(10-10) Al2In4Hg3Te12 surface [P63mc, No. 186]; ML-RPBE; *OH adsorption energy ΔE from RPBE -0.13 eV